Machine-learning estimates, not calculations

[surrogate r2SCAN+rVV10] cubic LaPt2(110)/cubic AuZn(100) interface: W_sep = 2.83 J/m2
[surrogate r2SCAN+rVV10] trigonal Ni2In3(10-10)/trigonal BeF2(10-11) interface (remark: this method failed a lab check: work of separation): W_sep = 0.53 J/m2
[surrogate r2SCAN+rVV10] CsCl-type TlCl(100)/tetragonal MnF2(110) interface: W_sep = 0.25 J/m2
[surrogate r2SCAN+rVV10] Pm-3m TmAu(110) on Fm-3m K2S(110) (remark: this method failed a lab check: work of separation): W_sep = 1 J/m2
[surrogate r2SCAN+rVV10] C49 ZrSi2(010)/cubic FeNi3(110) interface: W_sep = 5.23 J/m2
[surrogate r2SCAN+rVV10] Ca-terminated CaZrO3(010) (orthorhombic perovskite type)/Ce(111) interface (remark: this method failed a lab check: a work of adhesion's change between two substrates): W_sep = 1.35 J/m2
[surrogate r2SCAN+rVV10] P-31c Ti6O(0001) on I-4 Ni3P(101): W_sep = 4.83 J/m2
[surrogate r2SCAN+rVV10] I4/mmm VNi3(112) on C2/c BiVO4(11-1) (remark: this method failed a lab check: work of separation): W_sep = 1.65 J/m2
[surrogate r2SCAN+rVV10] YSi(010) (CrB type)/Ca(111) interface (remark: this method has passed no lab check, and failed one on pairs that react): W_sep = 1.21 J/m2
[surrogate r2SCAN+rVV10] tetragonal BiOF(001)/tetragonal AlInAs2(001) [zincblende (100)] interface: W_sep = 0.44 J/m2
[surrogate r2SCAN+rVV10] tetragonal Ti4O5(101)/rhombohedral Ba2NF(0001) interface (remark: this method failed a lab check: work of separation): W_sep = 1.49 J/m2
[surrogate r2SCAN+rVV10] ZrO2(−111) (baddeleyite structure)/Mg(0001) interface (remark: this method failed a lab check: a work of adhesion's change between two substrates): W_sep = 0.99 J/m2
[surrogate r2SCAN+rVV10] Fd-3m YPt2(110) on Fd-3m NdPt2(110): W_sep = 3.87 J/m2
[surrogate r2SCAN+rVV10] tetragonal Ta3B2(100)/fcc Cu(110) interface: W_sep = 4.35 J/m2
[surrogate r2SCAN+rVV10] cubic LaS(100)/fcc Al(110) interface: W_sep = 1.28 J/m2
[surrogate r2SCAN+rVV10] bcc Li(111)/rhombohedral Ba3As2O8(0001) interface (remark: this method failed a lab check: work of separation): W_sep = 0.75 J/m2
[surrogate r2SCAN+rVV10] tetragonal Hf2Si(001)/tetragonal Ti4O5(001) interface: W_sep = 3.3 J/m2
[surrogate r2SCAN+rVV10] cubic RhSi(100)/A15 Cr3Si(100) interface: W_sep = 4.39 J/m2
[surrogate r2SCAN+rVV10] ThO2(110) (fluorite type)/Re(0001) interface (remark: this method failed a lab check: a work of adhesion's change between two substrates): W_sep = 1.29 J/m2
[surrogate r2SCAN+rVV10] P63/mmc InGaO3(0001) on Fm-3m CaO(100): W_sep = 1.08 J/m2
[surrogate r2SCAN+rVV10] CsCl-type NdCd(111)/trigonal HfSe2(0001) interface (remark: this method failed a lab check: work of separation): W_sep = 1.36 J/m2
[surrogate r2SCAN+rVV10] cubic TaC(100)/orthorhombic W2C(111) interface: W_sep = 3.21 J/m2
[surrogate r2SCAN+rVV10] hexagonal C(0001)/cubic K2PdCl6(111) interface (remark: this method failed a lab check: work of separation): W_sep = 0.2 J/m2
[surrogate r2SCAN+rVV10] hexagonal Zr5Al3C(10-10)/ilmenite-type CaSnO3(10-14) interface (remark: this method failed a lab check: work of separation): W_sep = 2.47 J/m2